Machine-learning estimates, not calculations

{"formula": "monoclinic HfO2", "sg": "P21/c", "case": "Na_Hf-Cr_i pair", "xc": "ML-estimated HSE06", "energy released by the reaction Na_Hf(-1) + Cr_i(+4) → Na_Hf–Cr_i(+3) [eV]": 2.14}